All results below come from a machine-learned surrogate that estimates what the named method would give; none is a calculation or measurement. Some random noise has been added.

The interstitial binding energy (relative to the existing neutral cluster and a distant neutral interstitial, positive if bound) for the Ti_i defect attached to a dopant-vacancy complex of composition SbV in diamond-cubic Ge (Fd-3m), according to ML-predicted hybrid DFT (HSE06), is 2.7 eV.
The ML-predicted hybrid DFT (HSE06) number for the pairing energy (isolated defects minus complex) for neutral defects of substitutional palladium neighboring substitutional molybdenum (PdSi–MoSi) in diamond cubic elemental silicon (Fd-3m) is about 0.9 eV.
In the ML-predicted hybrid DFT (HSE06) description of a Co interstitial defect neighboring a substitutional Ca impurity in diamond cubic elemental silicon (Fd-3m, No. 227), the complex binding energy (neutral pair from neutral constituents, positive means attraction) is 2.4 eV.
Applied to C on Si's site next to In on Si's site in diamond cubic Si (Fd-3m), ML-predicted hybrid DFT (HSE06) gives the association energy for neutral defects (energy cost of separating the pair) as 0.8 eV.
The value we adopt for the ML-predicted hybrid DFT (HSE06) binding energy (positive if they attract) (between neutral defects) of a pair made of an Y-on-Si substitution and a Zr-on-Ge substitution (YSi–ZrGe) in zinc-blende SiGe (ordered alloy structure) is about 2.4 eV.
Turning to a defect pair of a substitutional Li dopant and Mo at an interstitial site in Ge, the ML-predicted hybrid DFT (HSE06) pair binding energy for neutral defects (positive = bound) amounts to 1.9 eV.
For reference, the ML-predicted hybrid DFT (HSE06) total binding energy for the Zn3SnV cluster in Si (remark: all defects neutral) is about 6.5 eV.
Question: For the vacancy-dopant cluster Se3V in diamond cubic Si (Fd-3m) with the Ta interstitial attached, what is the sequential binding energy (energy with which the preformed neutral cluster holds one further neutral interstitial) in ML-predicted hybrid DFT (HSE06)? Answer: 1.6 eV.
Note on O on Si's site next to Y on Ge's site in zinc-blende SiGe (F-43m, an ordered alloy): E_b (neutral defects, positive if bound) with ML-predicted hybrid DFT (HSE06) is about 3.61 eV.
With ML-predicted hybrid DFT (HSE06), the E_bind (neutral defects, positive = bound) for substitutional barium complexed with substitutional lithium (BaGe–LiGe) in Ge is 2.4 eV.
For the N_Si-Pd_Si associate in diamond cubic Si (Fd-3m), the ML-predicted hybrid DFT (HSE06) binding energy (positive if they attract) (between neutral defects) is about 1.86 eV.
For the binding energy of the complex (positive if bound) for neutral pair from neutral constituents for the Ga–Ta complex (Ga<sub>Ge</sub>–Ta<sub>i</sub>) in zinc-blende Si<sub>0.5</sub>Ge<sub>0.5</sub> (an ordered alloy), the ML-predicted hybrid DFT (HSE06) value is about 1.6 eV.
If you need the pairing energy for neutral pair from neutral constituents (positive means attraction) for a pair made of interstitial Pd and Si-site S in zinc-blende SiGe (an ordered alloy), ML-predicted hybrid DFT (HSE06) gives 1.05 eV.
